Estimated by a model fitted to DFT

Within ML-HSE06 hybrid DFT, a boron atom occupying a gallium lattice site next to the vanadium interstitial in cubic gallium(III) arsenide is found to have a binding energy (positive if bound) for neutral defects of 0.26 eV.

Within ML-predicted HSE06, the Mg_Si-Sr_Si complex in alpha-quartz SiO2 (remark: shallow levels aren't counted) is found to have a -2/-4 thermodynamic level (from VBM) of 5.06 eV.